## crystalline Hf3Zr electrode on Al2O3
ML-r2SCAN results
remark: a learned potential made the glass
work of separation W_sep without relaxation: 4.04 J/m^2

## Ni23Li2O24(10-11) surface [R-3m], from the bulk band edges
ML-HSE06 results
ionization potential: 5.60 eV

## Ge13Sb21Se66 glass
ML-r2SCAN results
remark: a learned potential made the glass
DC dielectric constant: 15.3

## C12H16N2O2S [P-1]
ML-r2SCAN results
mean κ_lat at 300 K with no phonon–isotope scattering (r2SCAN phonon BTE): 1.46 W/mK

## CuRh6 [P4/mmm]
ML-r2SCAN results
estimated band gap: 0.00 eV

## GaN (0001) with an Y5Si3 overlayer
ML-r2SCAN with HSE06 band edges results
remark: this method failed a lab check
n-type Schottky barrier height: 0.52 eV

## Bi3Zr5P(10-12) surface [P63/mcm]
ML-RPBE results
E_ads(O) from RPBE: -2.52 eV

## manganese [I-43m], Au at infinite dilution
ML-r2SCAN results
solution energy E_sol (elemental solute reference): -0.39 eV

## amorphous Al83Si17 oxynitride with 35% N
ML-r2SCAN results
remark: a learned potential made the glass
DC dielectric constant: 8.9

## Cr3Co2O12 [Pbcn]
ML-r2SCAN+U results
mh: 9.8 m0

## Ta in Rh at 600 K
ML-r2SCAN results
Gibbs free energy of grain boundary segregation: -0.19 eV

## Hg6Be12ScZr [I4/mmm]
ML-r2SCAN results
estimated band gap: 0.00 eV